Estimates, from a fitted model

For each compound: ML-estimated atomic volume Ω [Å³]; ML-estimated enthalpy of formation ΔH_f [eV per atom]; ML-estimated heat conductivity [W/(cm K)]
Sn2TeSe (R3m) is 29.5 -0.37 0.0083
Sr<sub>2</sub>Zn<sub>2</sub>TeSO<sub>2</sub> is 21.2 -1.96 0.0175
CsAuNi<sub>3</sub> is 20.2 -0.03 0.116
LuCo<sub>9</sub>Y<sub>3</sub>B<sub>18</sub> is 9.64 -0.55 0.186
AlCo<sub>2</sub>H<sub>16</sub>C<sub>4</sub>O<sub>4</sub>Ta<sub>4</sub> is 9.32 -0.66 0.0270
AlMgH<sub>4</sub>I<sub>5</sub>O<sub>2</sub> is 25.0 -1.14 0.0094
Mn<sub>7</sub>As<sub>4</sub>Br<sub>2</sub>O<sub>16</sub> is 13.86 -1.82 0.0248
PrGa3Ag is 19.84 -0.52 0.267
Na<sub>3</sub>V<sub>2</sub>Rh<sub>3</sub>F<sub>26</sub> is 13.52 -2.29 0.0124
Mn<sub>0.2</sub>Ni<sub>0.8</sub>SiO<sub>3</sub> is 10.62 -2.46 0.0430
rhombohedral BiRb<sub>18</sub>Cl<sub>3</sub>O<sub>21</sub> (#167) is 21.4 -1.42 0.0070
RbBi<sub>3</sub>Se<sub>8</sub>S<sub>21</sub> is 26.2 -0.15 0.0073
CsAgSnF<sub>6</sub> is 17.54 -2.47 0.0087
C<sub>4</sub>Li<sub>0.05</sub>H<sub>5.95</sub>DyFO<sub>6</sub> is 9.99 -1.33 0.0165
Ti<sub>2</sub>NiO<sub>4</sub> is 10.73 -2.74 0.0302
AlZnH5C5Br6As is 20.3 -0.40 0.0132
La<sub>3</sub>CeIn<sub>5</sub>Pd<sub>4</sub> is 23.7 -0.79 0.093
rhombohedral CoSiCl<sub>6</sub> (#148) is 23.2 -1.27 0.0144
Cs2KMnF6N6 is 18.35 -1.64 0.0081
YbPt<sub>2</sub>C is 14.85 -0.62 0.112
TlH2C6S4Br4Al2 is 22.1 -0.31 0.0135
orthorhombic SrSmAgS<sub>3</sub> (#62) is 23.5 -1.83 0.0110
trigonal Na<sub>2</sub>Cr<sub>2</sub>AsHO<sub>10</sub> (#144) is 13.46 -1.70 0.0180
HoTlTe<sub>2</sub> is 33.5 -1.14 0.0096